Rough figures, taken from calculations and perturbed at random.

Estimated 2D migration barrier in the (1 0 0) plane for P interstitial migration in monoclinic HfO2 (-1 charge state) (approximate HSE): 1.52 eV.
The three-dimensional migration energy obtained with approximate r²SCAN for Br interstitial migration in rocksalt MgO (-1 charge state) is 2.19 eV.
The approximate r²SCAN number for the E_mig along [0 1 0] of Zn migration by the interstitial mechanism in YF3 (Pnma, orthorhombic, charge 0) is about 0.6 eV.
The approximate r²SCAN number for the three-dimensional migration energy of C migration by the interstitial mechanism in TaN (P-6m2, WC-type) is about 2.67 eV.
Property: three-dimensional migration energy; system: vacancy-mediated N diffusion on the O sublattice in corundum Al2O3 (+1 charge state); approximate r²SCAN value: about 3.3 eV.
For Mo migration by the interstitial mechanism in HfSiO4 (I41/amd, zircon-type, charge +2, unpaired electrons: 2), the E_mig along [0 0 1] expected from approximate HSE is about 0.8 eV.
The approximate r²SCAN result for the three-dimensional migration energy of vacancy-mediated O diffusion on the N sublattice in zincblende BN (+2 charge state) (remark: The guest and the vacancy have formal charges of one sign, so they may repel, and be kept together only by the definition) is about 7.1 eV.
The approximate HSE result for the three-dimensional migration energy of Pt interstitial migration in fluorite-type CaF2 (neutral) is about 0.98 eV.
For Si interstitial migration in anatase TiO2 (+4 charge state), the approximate HSE three-dimensional migration energy is 2.01 eV.
The three-dimensional migration energy obtained with approximate HSE for Au migration by the interstitial mechanism in In2O3 (Ia-3, bixbyite, charge +1) is about 1.55 eV.
If approximate HSE is used for vacancy-mediated O diffusion on the N sublattice in hexagonal BN (+2 charge state) (remark: The guest and the vacancy have formal charges of one sign, so they may repel, and be kept together only by the definition; At the highest saddle the closed shell isn't the lowest electronic state), the resulting 2D migration barrier in the (0 0 1) plane is 5.92 eV.
Within the approximate r²SCAN approximation, the three-dimensional migration energy for vacancy-mediated Be diffusion on the Ga sublattice in zincblende GaP (-4 charge state) (remark: The guest and the vacancy have formal charges of one sign, so they may repel, and be kept together only by the definition) takes the value about 2.47 eV.
[approximate r²SCAN] The E_mig along [0 1 0] for W interstitial migration in ordered crystalline InGaZnO4 (+6 charge state) (remark: In r2SCAN a form with the displaced host atom further from the guest, or the host further rearranged, lies up to 2.0 eV below the lowest compact form) is 1.3 eV.
What does approximate r²SCAN give for the three-dimensional migration energy of Be interstitial migration in zincblende BN (+2 charge state)? 2.0 eV.
The table lists the approximate r²SCAN three-dimensional migration energy for Cu interstitial migration in fluorite-type CaF2 (+1 charge state) as 1.8 eV.
When Mn interstitial migration in zincblende GaAs (+2 charge state, unpaired electrons: 5) is treated with approximate r²SCAN, the three-dimensional migration energy is 0.35 eV.
